Estimates, from a fitted model

# ML-estimated rigidity modulus [GPa]
FeMoNb: 90
GeO4Sr2: 44
Mn0.976Ga0.011Sr0.003Mg0.001CO3: 48
Bi0.8Ga1.2Te3: 17
Cu2Ga0.02Ge0.98Se3: 23
CuSe2Sr: 23
EuSn2: 25
Al2Dy2SrTe7: 18